Task: estimate the ML-r2SCAN+U result for LaTlCr14O24 (No. 1).
Answer: magnetisation 0.009 T

Task: estimate the ML-r2SCAN result for NiPt3 (I4/mmm).
Answer: spin polarisation of current 9 %

Task: estimate the ML-r2SCAN result for Y4Fe3Ni (No. 123).
Answer: magnetisation 0.325 T

Task: estimate the ML-r2SCAN result for ScNi9Si2 (No. 123).
Answer: resistivity times mean free path along best axis 18.2 ×10⁻¹⁶ Ω m²

Task: estimate the ML-r2SCAN result for NbPdPtIn (No. 216).
Answer: cohesive energy with spin-orbit coupling 4.96 eV/atom

Q: What does ML-r2SCAN+rVV10 give for Li4BiSb2P (No. 10)?
A: The colour CIELAB (L*) is 79.5.

Q: What does ML-r2SCAN give for NaRuP (No. 129)?
A: The cohesive energy is 4.20 eV/atom.

Task: estimate the ML-r2SCAN result for ZrNb2CrW4 (No. 15).
Answer: lowest plasma frequency 4.47 eV